All values below are estimates from a machine-learned model of what the named method would give, not calculations or measurements. Some random noise has been added.

If surrogate DFT-HSE06 is used for the F_Si–N_Si pair in zinc-blende Si0.5Ge0.5 (atomically ordered alloy), the resulting E_bind for neutral pair from neutral constituents (positive = bound) is 1.0 eV.
Checked the surrogate DFT-HSE06 complex binding energy (energy cost of separating the pair) for neutral pair from neutral constituents for the Y-Au pair (Y_Ge–Au_i) in zinc-blende Si0.5Ge0.5 (an ordered alloy) and got 2.47 eV.
For the complex binding energy (neutral defects, positive = bound) of the complex formed by rhenium on the germanium site and tin on the germanium site in zincblende SiGe (ordered alloy structure), surrogate DFT-HSE06 yields 0.3 eV.
For a pair made of an Al dopant on a Ge site and an interstitial Fe atom in zinc-blende Si0.5Ge0.5 (atomically ordered alloy), the binding energy (positive if they attract) (between neutral defects) at the surrogate DFT-HSE06 level of theory is 1.44 eV.
With exchange and correlation described by surrogate DFT-HSE06, the binding energy E_b (positive means attraction) for neutral defects for cadmium at a substitutional site paired with an interstitial aluminum atom (Cd_Si–Al_i) in Si is 1.96 eV.
For the vacancy-dopant cluster Be3InV in diamond cubic Si (Fd-3m), the total binding energy (neutral cluster relative to all its separate neutral parts, positive if bound) at the surrogate DFT-HSE06 level of theory is about 5.7 eV.
